LiSbSe₃Sr₄ (P6₃/mmc, no. 194) by ML-r2SCAN+rVV10 => bulk modulus B_0 41.9 GPa